Machine-learning estimates, not calculations

Crystal  Method  Interfacial work of separation [J/m2]
orthorhombic antiperovskite Sr₃SiO(100)/cubic Sc₂O₃(110)  ML-predicted r²SCAN+rVV10  1.09